cubic BaNbO3 (100) on a cubic C (111) substrate was studied in ML-r2SCAN+rVV10 with HSE06 band edges (remark: this method failed a lab check), where its electron Schottky barrier equals 4.06 eV. Cmcm Pd3Te2(010) on I-42m NiSi3P4(102) was studied in ML-r2SCAN+rVV10 with HSE06 band edges (remark: this method failed a lab check), where its electron Schottky barrier equals 0.54 eV. P21/m HfTe3(001) on R-3m Sb2Te3(0001) was studied in ML-r2SCAN+rVV10 with HSE06 band edges (remark: this method failed a lab check), where its electron Schottky barrier equals 0.23 eV. P63/mmc V2GaC(0001) on Fm-3m MgS(100) was studied in ML-r2SCAN+rVV10 with HSE06 band edges (remark: this method failed a lab check), where its electron Schottky barrier equals 0.18 eV. orthorhombic W2C (010) on an orthorhombic Ag2O3 (010) substrate was studied in ML-r2SCAN+rVV10 with HSE06 band edges (remark: this method failed a lab check), where its electron Schottky barrier equals 0.34 eV. Within ML-r2SCAN+rVV10 with HSE06 band edges, tetragonal NbAs (101) on a monoclinic Y2GeO5 (10-1) substrate (remark: this method failed a lab check) is found to have an electron Schottky barrier of 1.51 eV. Within ML-r2SCAN+rVV10 with HSE06 band edges, tetragonal MnIr (110) on a cubic Y2O3 (110) substrate (remark: this method failed a lab check) is found to have an electron Schottky barrier of 2.00 eV. Within ML-r2SCAN+rVV10 with HSE06 band edges, WC-type MoP (10-10) on a trigonal Pr2O3 (0001) substrate (remark: this method failed a lab check; 4f levels left out) is found to have an electron Schottky barrier of 2.29 eV. Within ML-r2SCAN+rVV10 with HSE06 band edges, orthorhombic IrSi (101) on an orthorhombic Mg2SiO4 (101) substrate (remark: this method failed a lab check) is found to have an electron Schottky barrier of 3.16 eV. Within ML-r2SCAN+rVV10 with HSE06 band edges, I4/mmm ZrAl3(001) on Pnnm RuP2(101) (remark: this method failed a lab check) is found to have an electron Schottky barrier of 0.44 eV. Within ML-r2SCAN+rVV10 with HSE06 band edges, Fm-3m Pd(111) on P213 FeSi(100) (remark: this method failed a lab check) is found to have an electron Schottky barrier of 0.81 eV. cubic Yb (110) on a tetragonal AgLaOS (102) substrate was studied in ML-r2SCAN+rVV10 with HSE06 band edges (remark: this method failed a lab check), where its electron Schottky barrier equals 0.15 eV.